{"compound": "orthorhombic InRh₄Zr₃", "space_group": "Pmma", "method": "ML-r²SCAN, quasi-harmonic to first order", "mean linear thermal expansion coefficient at 300 K from r2SCAN [×10⁻⁶ K⁻¹]": 10}
{"compound": "hexagonal HgS₂W", "space_group": "P6̄m2", "method": "ML-r²SCAN+rVV10", "αV/3 at 300 K [×10⁻⁶ K⁻¹]": 12}